A fitted model's guesses for real and hypothetical materials:

1. Nb₃InSb₃P₃O₂₄ [P1̄], P–Nb antisite pair, charge: 0: ML-DFT (r2SCAN) energy to exchange two nearby atoms 1.90 eV
2. Pm-3m LaMg(100) on F-43m InP(110): ML-r2SCAN+rVV10 with HSE06 band edges (remark: this method failed a lab check) electron barrier 0.37 eV